Properties predicted by machine learning for possibly hypothetical materials (not first-principles results):

Calculations on Mo32SeS63 in P3m1 with ML-r²SCAN+rVV10 and r²SCAN yield a largest shear component of the piezoelectric strain tensor of 1.73 pC/N. Calculations on CdSnAsP in Cc with ML-r2SCAN meta-GGA yield a largest shear component of the piezoelectric strain tensor of 2.56 pC/N. With ML-r²SCAN+rVV10 and r²SCAN, we obtain for AgIn3N2Se2 in P-4m2 a largest shear component of the piezoelectric strain tensor of 10.3 pC/N. Calculations on CaScGeN3 in P21 with ML-r2SCAN meta-GGA yield a largest shear component of the piezoelectric strain tensor of 19.4 pC/N. Calculations on Y4MnOSe6 in P6_3mc with ML-r²SCAN and PBEsol+U yield a largest shear component of the piezoelectric strain tensor of 13.3 pC/N. With ML-r2SCAN meta-GGA, we obtain for Ra2SrAgP17 in I4_1md a largest shear component of the piezoelectric strain tensor of 9.0 pC/N. With ML-r2SCAN meta-GGA, we obtain for InO in Imm2 a largest shear component of the piezoelectric strain tensor of 17.7 pC/N. Calculations on GaHfSbO6 in P4_2nm with ML-r2SCAN meta-GGA yield a largest shear component of the piezoelectric strain tensor of 2.45 pC/N. With ML-r²SCAN+rVV10 and r²SCAN, we obtain for Sb2TeS2 in R3m a largest shear component of the piezoelectric strain tensor of 174 pC/N. With ML-r²SCAN+U and HSE06, we obtain for CaYFeMoO6 in Pc a largest shear component of the piezoelectric strain tensor of 4.4 pC/N. With ML-r2SCAN meta-GGA, we obtain for HfVS2F5 in Cc a largest shear component of the piezoelectric strain tensor of 17.8 pC/N. With ML-r2SCAN meta-GGA, we obtain for Ag3ReO5 in Cc a largest shear component of the piezoelectric strain tensor of 33.4 pC/N.